Learned estimates of DFT results for possibly hypothetical materials (not first-principles results):

## In2TeS4 (I4/m), neutral S vacancy, S-rich
ML-r²SCAN results
formation enthalpy: 1.74 eV

## monolayer ZrSe2 on In(101)
ML-r2SCAN+rVV10 results
work of separation without relaxation: 0.55 J/m²

## CaMgO2 (R-3m)
an ML model of an optimally tuned hybrid with spin-orbit coupling results
predicted band gap E_g: 7.38 eV

## Sc3Ti3N4 (C2/m)
ML-r²SCAN results
incompressibility: 174 GPa